Estimated by a model fitted to DFT

Calculations on the (P_Zr + Sr_Zr) complex in HfZrO4 [Pc] (an ordered alloy) with estimated HSE06 yield a binding energy (positive if they attract) (P_Zr(-3) + Sr_Zr(-2) → P_Zr–Sr_Zr(-5)) of -0.33 eV.
Calculations on La on Hf's site next to interstitial Fe in HfO2 [Pca21] with ML-HSE06 yield a binding energy (positive if they attract) (between neutral defects) of 3.34 eV.